amorphous SiO$_2$/HfO$_2$ stack with an oxide layer whose cations are 75% europium and 25% ytterbium; ML-r²SCAN (remark: a learned potential made the glass; this method failed a lab check; the HfO2 is largely crystalline); Vth change -0.372 V
amorphous SiO2/HfO2 with an oxide layer of 75% Yb and 25% Zr; ML-r²SCAN (remark: a learned potential made the glass; this method failed a lab check; the HfO2 is largely crystalline); Vth change -0.199 V
amorphous SiO2/HfO2 with an oxide layer of 75% Al and 25% Te; ML-r²SCAN (remark: a learned potential made the glass; this method failed a lab check; the HfO2 is largely crystalline); Vth change -0.069 V
amorphous SiO2/HfO2 with an oxide layer of 75% Sn and 25% Sr; ML-r²SCAN (remark: a learned potential made the glass; this method failed a lab check; the HfO2 is largely crystalline); Vth change -0.348 V
amorphous SiO2/HfO2 with an oxide layer of 50% Ge and 50% Sr; ML-r²SCAN (remark: a learned potential made the glass; this method failed a lab check; the HfO2 is largely crystalline); Vth change -0.633 V
amorphous SiO$_2$/HfO$_2$ stack with a layer of beryllium oxide at a cation areal density of 10.9×10¹⁴ cm⁻²; ML-r²SCAN (remark: a learned potential made the glass; this method failed a lab check; the HfO2 is largely crystalline); Vth change 0.054 V
a-SiO$_2$/InO_x/a-HfO$_2$; ML-r²SCAN (remark: a learned potential made the glass; this method failed a lab check; the HfO2 is largely crystalline); Vth change -0.168 V
amorphous SiO$_2$/HfO$_2$ stack with an oxide layer whose cations are 75% tellurium and 25% lanthanum; ML-r²SCAN (remark: a learned potential made the glass; this method failed a lab check; the HfO2 is largely crystalline); Vth change -0.728 V
amorphous SiO2/HfO2 with an oxide layer of 75% Ag and 25% Nb; ML-r²SCAN (remark: a learned potential made the glass; this method failed a lab check; the HfO2 is largely crystalline); Vth change -0.860 V
amorphous SiO$_2$/HfO$_2$ stack with an oxide layer whose cations are 50% barium and 50% neodymium; ML-r²SCAN (remark: a learned potential made the glass; this method failed a lab check; the HfO2 is largely crystalline); Vth change -1.039 V
amorphous SiO$_2$/HfO$_2$ stack with an oxide layer whose cations are 75% tin and 25% tantalum; ML-r²SCAN (remark: a learned potential made the glass; this method failed a lab check; the HfO2 is largely crystalline); Vth change -0.092 V
amorphous SiO$_2$/HfO$_2$ stack with an oxide layer whose cations are 50% actinium and 50% samarium; ML-r²SCAN (remark: a learned potential made the glass; this method failed a lab check; the HfO2 is largely crystalline); Vth change -0.558 V
amorphous SiO$_2$/HfO$_2$ stack with an oxide layer whose cations are 50% boron and 50% bismuth; ML-r²SCAN (remark: a learned potential made the glass; this method failed a lab check; the HfO2 is largely crystalline); Vth change -0.603 V
amorphous SiO$_2$/HfO$_2$ stack with an oxide layer whose cations are 50% silver and 50% indium; ML-r²SCAN (remark: a learned potential made the glass; this method failed a lab check; the HfO2 is largely crystalline); Vth change -0.675 V
amorphous SiO$_2$/HfO$_2$ stack with an oxide layer whose cations are 50% lutetium and 50% indium; ML-r²SCAN (remark: a learned potential made the glass; this method failed a lab check; the HfO2 is largely crystalline); Vth change -0.173 V
amorphous SiO$_2$/HfO$_2$ stack with an oxide layer whose cations are 50% lead and 50% magnesium; ML-r²SCAN (remark: a learned potential made the glass; this method failed a lab check; the HfO2 is largely crystalline); Vth change -0.696 V
amorphous SiO$_2$/HfO$_2$ stack with an oxide layer whose cations are 75% ytterbium and 25% tin; ML-r²SCAN (remark: a learned potential made the glass; this method failed a lab check; the HfO2 is largely crystalline); Vth change -0.196 V
amorphous SiO2/HfO2 with an oxide layer of 75% Ca and 25% Ce; ML-r²SCAN (remark: a learned potential made the glass; this method failed a lab check; the HfO2 is largely crystalline); Vth change -0.752 V
amorphous SiO$_2$/HfO$_2$ stack with an oxide layer whose cations are 75% tantalum and 25% thulium; ML-r²SCAN (remark: a learned potential made the glass; this method failed a lab check; the HfO2 is largely crystalline); Vth change -0.092 V
amorphous SiO$_2$/HfO$_2$ stack with an oxide layer whose cations are 75% yttrium and 25% zirconium; ML-r²SCAN (remark: a learned potential made the glass; this method failed a lab check; the HfO2 is largely crystalline); Vth change -0.307 V
amorphous SiO$_2$/HfO$_2$ stack with an oxide layer whose cations are 75% bismuth and 25% indium; ML-r²SCAN (remark: a learned potential made the glass; this method failed a lab check; the HfO2 is largely crystalline); Vth change -0.586 V
amorphous SiO2/HfO2 with an oxide layer of 75% Pr and 25% Dy; ML-r²SCAN (remark: a learned potential made the glass; this method failed a lab check; the HfO2 is largely crystalline); Vth change -0.564 V
amorphous SiO2/HfO2 with an oxide layer of Al, at 3.6×10¹⁴ cations/cm²; ML-r²SCAN (remark: a learned potential made the glass; this method failed a lab check; the HfO2 is largely crystalline); Vth change 0.200 V